Surrogate-model predictions for known or invented materials (not calculations).

crystal	space group	system	method	remark	result
crystalline Cr3Mg gate electrode on a-HfO2	-	-	ML-DFT-r2SCAN	a learned potential made the glass; this method failed a lab check	effective work function 3.70 eV
hexagonal Mo1 Se2	P63/mmc	Zr-for-Mo substitution (Zr_Mo)	ML-r²SCAN+rVV10 with HSE06 band edges	further charges may be stable	transition level above valence band (0/-1) 0.22 eV
rhombohedral Al1 Li1 N16 Si7 W4	R3m	-	ML-DFT-r2SCAN	-	predicted band gap 2.01 eV
a-GeTeLaOx (Ge:Te:La = 69:27:4)	-	-	ML-r²SCAN+rVV10	a learned potential made the glass	Young's modulus 51.4 GPa
monolayer PtSe2 on Cd(10-10)	-	-	ML-r²SCAN+rVV10	-	unrelaxed work of separation 0.50 J/m²
(001) tetragonal Rb1 Si6 Ta3 surface	P4/mmm	-	ML-r²SCAN+rVV10	-	surface energy 0.29 J/m²
rhombohedral Ca1 Sr1 Te2	R-3m	neutral Te vacancy (V_Te), μ_Te at the Te-rich limit	ML-DFT-r2SCAN	-	formation energy 4.67 eV
amorphous Si75Zr19Zn6 oxide	-	-	ML-r²SCAN with HSE06's shift	a learned potential made the glass; this method failed a lab check	predicted Tauc gap 5.96 eV
MgZr2In	I4/mmm	-	ML-DFT-HSE06	-	predicted band gap 0.00 eV
Y2Si4N7	P1	-	ML-DFT-r2SCAN	-	shear modulus 91 GPa
WSi2 (110) [I4/mmm]/ZrSe3 (001) [P21/m]	-	-	ML-r²SCAN+rVV10	this method failed a lab check	work of separation 1.06 J/m²
Y0.5Bi0.5Al0.5Lu0.5O3–AgNbO3 heterointerface (substrate: K0.5Na0.5Nb0.5Sb0.5O3(001))	-	-	an ML model of a dielectric-dependent hybrid with spin–orbit coupling	this method failed a lab check	electron barrier from the first layer into the second -2.05 eV
KZnF3	R-3m	-	ML-r²SCAN+U	-	formation energy -2.86 eV per atom
triclinic Ga6 N15 Na3 Sn3 W1 Zn3	P-1	-	ML-GW (G₀W₀@r²SCAN)	-	predicted band gap 2.21 eV
amorphous SiO2/HfO2 gate stack with 75% Ti–25% Ca oxide dipole layer	-	-	ML-DFT-r2SCAN	a learned potential made the glass; this method failed a lab check; the HfO2 is largely crystalline	threshold shift -0.266 V
Sc6In2N	P4/mmm	(111) surface	an ML model of the study of adsorption in HSE06 (starting from r²SCAN's structures)	-	adsorption energy of N by HSE06 -3.02 eV
La (111)/BaO (110) (rock salt structure) interface	-	-	ML-r²SCAN+rVV10	this method failed a lab check	work of separation 1.50 J/m²
MgGa4O7	C2/c	at 300 K	ML-DFT-r2SCAN	-	isotopically pure lattice thermal conductivity 6.6 W/(m K)
orthorhombic Ca2 Ge1 O4	Pbca	temperature: 300	ML-DFT-r2SCAN	-	mean lattice thermal conductivity with one isotope of each element at 300 K by the Boltzmann equation in r2SCAN 4.2 W/(m K)
orthorhombic Ga2 Hf2 La1 Sc2 Zn1	Amm2	-	ML-DFT-r2SCAN	-	predicted band gap 0.00 eV
monoclinic Fe1 O8 Pb1 Se2	C2/m	evaluated at temperature T = 300 K	ML-r²SCAN+U	-	isotopically pure lattice thermal conductivity 1.12 W/(m K)
(111) monoclinic C6H7Br2N surface	P21/c	from the bulk band edges	ML-DFT-r2SCAN	-	ionization potential 6.30 eV
MnPt (110) [P4/mmm]/TlBr (110) [Pm-3m] interface	-	-	ML-r²SCAN+rVV10 with HSE06 band edges	this method failed a lab check	electron barrier 0.08 eV
tetragonal Cd1 Cl1 O15 Rb4 V5	P4	Ni-for-vanadium substitution (Ni_V)	ML-DFT-HSE06	further charges may be stable	transition level above valence band (+1/0) 1.01 eV